Estimates, from a fitted model

Table. ML-estimated band gap [eV].
In₀.₉₅P₁.₀₅N₂ = 2.32
europium dibromide = 3.53
KGdS₁.₈₈Te₀.₁₂ (R3̄m, #166) = 3.40
CuSi₂(PO₅)₂ = 3.80
K₃Ti₂Cu₃S₇ = 1.67
ZnCdP₄Ge₂ = 1.95
K₆Na₆Sn₃Pd₂Se₁₆ = 1.72
In₀.₁₄Ga₀.₈₆As₀.₈P₀.₂ = 1.53
LiBaH2S2O9 = 7.77
PbO₁.₈₄S₀.₁₆ = 2.80
Na₀.₇Cu₀.₃In₅S₈ = 1.90
Na0.2Li0.8Cu3TiSe4 = 1.83
Cr₀.₀₅Fe₀.₉₅SO₄ (Pnma, #62) = 3.21
Sr₂NaGaO₃S = 3.71
CaPd(IO₃)₄ = 1.94
Zn₄GeS₁.₈Se₄.₂Co₀.₀₀₅ = 2.39
NaGeP₆ = 1.57
Dy₀.₁₅InBi₁.₈₅S₄Cl = 1.53
Cs₄Zr₃Pd₂N₈ = 1.40
Be₀.₁Hg₀.₉SO₄ = 4.13
NaZnPSe₄ = 2.49
Na₂SiTeO₆ (R3, #146) = 4.52
Fe2PdO4 = 1.26
AuIn₄.₇P₀.₃Te₈ = 0.69
Zn₀.₁₃Mn₀.₈₇Ga₂Se₄ = 2.53
Si0.4C0.6 = 2.88
S0.95Te0.05 (R-3) = 2.33
Ag₀.₅₅₂₅Na₀.₀₉₇₅Bi₀.₄₅I₂ = 1.74
Bi₂I₂N = 0.93
Pr₂Nd₁₂Hf₃S₉N₁₂ = 1.74
Mn₀.₀₃Gd₀.₉₇F₃ = 7.06
Na₂Sn₂Zn₃Se₈ = 2.08